formula  space group  theory  mean electron mass [electron masses]
tetragonal calcium copper oxide (Ca2Cu5O10)  No. 131  ML-r2SCAN+U  2.19
RbCdBr2F  P21/m  ML-r2SCAN+rVV10  0.42
tetragonal nickel terbium niobium sulfide (Ni2TbNbS6)  No. 87  ML-r2SCAN  0.85
orthorhombic manganese gallium oxide (MnGaO2)  No. 33  ML-r2SCAN  0.39
tetragonal Ba8Ra8As5P5H2  No. 82  ML-r2SCAN+rVV10  0.67
trigonal RbNa(BF4)2  No. 164  ML-r2SCAN  0.65
triclinic CsKTl2Cd2Te4Se2  No. 1  ML-r2SCAN+rVV10  0.36
BaTa6Tl6SO24  P-6m2  ML-r2SCAN  0.47
Mg3Ga2Cl8  C2/m  ML-r2SCAN+rVV10  1.07
triclinic cesium yttrium neptunium sulfide (Cs2Y2NpS6)  No. 1  ML-r2SCAN+rVV10  9.4
orthorhombic C3H12F3N  No. 62  ML-r2SCAN+rVV10  0.88
orthorhombic CaC2O4 (calcium oxalate)  No. 53  ML-r2SCAN  3.8
RbAg3Se2  C2/m  ML-r2SCAN  0.171
orthorhombic calcium zinc tin fluoride (Ca2ZnSnF8)  No. 65  ML-r2SCAN  0.97
triclinic lithium cadmium tin fluoride (Li2CdSnF6)  No. 2  ML-r2SCAN+rVV10  0.93
tetragonal Cd4OSe3  No. 121  ML-HSE06 with spin-orbit coupling where it matters, over all directions  0.107
orthorhombic Na3Li2Ta6Nb9O30  No. 38  ML-HSE06 with spin–orbit coupling  1.92
monoclinic CaZnNi2Sn3O10  No. 12  ML-r2SCAN  0.32
monoclinic calcium silver lanthanum selenide (Ca2AgLaSe4)  No. 10  ML-r2SCAN+rVV10  0.52
monoclinic rubidium nickel platinum selenide (Rb2NiPt2Se6)  No. 12  ML-r2SCAN+U  0.78
orthorhombic rubidium scandium fluoride (RbSc3F10)  No. 51  ML-r2SCAN  2.64
triclinic C7H12Cl3NO4S  No. 2  ML-r2SCAN+rVV10  7.8
orthorhombic Cs2VTeS2  No. 54  ML-r2SCAN+rVV10  3.5
Tl2B2S5  Cmcm  ML-r2SCAN+rVV10  1.04
tetragonal gold hafnium fluoride (AuHfF6)  No. 139  ML-r2SCAN  1.31
KNaPdS3  P21  ML-r2SCAN+rVV10  0.97
cubic potassium magnesium hydride (K6MgH8)  No. 225  ML-r2SCAN  0.60
BaV13O18  P1  ML-r2SCAN+U  17.0
monoclinic Na5GeP3  No. 14  ML-r2SCAN  1.20
cubic niobium indium phosphide (NbIn31P32)  No. 215  ML-r2SCAN  0.112
triclinic Be6Zn3CrGeSe4S8  No. 2  ML-r2SCAN+rVV10  3.0
trigonal BaSbAsO6  No. 149  ML-r2SCAN  0.47